Estimated by a model fitted to DFT

tetragonal Y2BiO2(101) on a rhombohedral RbYS2(11-20) substrate was studied in estimated r2SCAN+rVV10 (remark: this method failed a lab check: work of separation), where its work of separation equals 0.94 J/m².
Within estimated r2SCAN+rVV10, F-43m BeTe(110) on P21/c La2Si2O7(011) is found to have a work of separation of 0.65 J/m².
Within estimated r2SCAN+rVV10, P4/mmm FePt(101) on R-3m TlBiS2(0001) (remark: this method failed a lab check: work of separation) is found to have a work of separation of 0.69 J/m².
Within estimated r2SCAN+rVV10, P-3m1 HfS2(0001) on P63/mmc CaIn2P2(0001) is found to have a work of separation of 0.81 J/m².
hexagonal Ru(0001) on a cubic NbN(100) substrate was studied in estimated r2SCAN+rVV10, where its work of separation equals 3.59 J/m².
NaCl-type TbTe(100) on a tetragonal CsAgO(110) substrate was studied in estimated r2SCAN+rVV10 (remark: this method failed a lab check: work of separation), where its work of separation equals 0.56 J/m².
Within estimated r2SCAN+rVV10, β-Mg2Si(111) on a rhombohedral RbErO2(10-14) substrate is found to have a work of separation of 0.88 J/m².
Fd-3m HfW2(100) on Pm-3m HoRh(100) was studied in estimated r2SCAN+rVV10, where its work of separation equals 5.07 J/m².
Within estimated r2SCAN+rVV10, tetragonal BaSrTi2O6(110) [perovskite (100)] on a cubic NaCl(100) substrate is found to have a work of separation of 1.09 J/m².
Within estimated r2SCAN+rVV10, tetragonal W5Si3(110) on a cubic TmAu(110) substrate is found to have a work of separation of 3.02 J/m².
Within estimated r2SCAN+rVV10, trigonal Nd2O2Se(01-11) on a rhombohedral Sr2NI(10-11) substrate is found to have a work of separation of 0.72 J/m².
Within estimated r2SCAN+rVV10, orthorhombic TiSi(001) on a cubic ScS(100) substrate is found to have a work of separation of 1.36 J/m².